Machine-learning estimates.

| Formula | Method | Remark | Electron barrier [eV] |
|---|---|---|---|
| Ca0.6Ge0.4O1.02N0.25 on top of 4H-SiC | ML-r2SCAN with hybrid band edges | a learned potential made the glass; this method failed a lab check | -0.36 |
| amorphous Ti0.9Nb0.1O1.76N0.2 on 4H-SiC | ML-r2SCAN with hybrid band edges | a learned potential made the glass; this method failed a lab check | -0.61 |
| Mg2Al2O5 on top of WS2 monolayer | ML-r2SCAN with hybrid band edges | a learned potential made the glass; this method failed a lab check | 2.48 |
| SmN on top of 4H-SiC | ML-r2SCAN with hybrid band edges | a learned potential made the glass; this method failed a lab check; 4f levels left out | -0.88 |